Estimates, from a fitted model

ML-estimated highest phonon frequency [cm-1]:
TmScO3: 667
Er2ZnSe4: 231
Rb3TeH: 630
LiTb2Si2: 385
Na3Sr2La2ReS10: 390
RbEr3Cl10: 302
Ca2TeO: 431
Cs2Se2: 212
LiSrPO4 (Pnma, #62): 1122
CuSe2I (P21/c, #14): 219
GdAl3(FeO3)4: 773
TlCu1.9Ag0.1Se2: 214
LaSb5: 158
AlAs0.82P0.18: 421
BiVSe4: 305
Li2CoTe2O8: 787